Machine-learning estimates for real and hypothetical materials.

crystal & method & remark & work of separation W$_{sep}$ without relaxation [J/m²] \\
\hline
crystalline Ti$_3$Nb electrode on a-HfO$_2$, with 7 interfacial O atoms per nm² & ML-r²SCAN & a learned potential made the glass & 3.44 \\
Nb$_3$Pb electrode on a-HfO$_2$ & ML-r²SCAN & a learned potential made the glass & 1.03 \\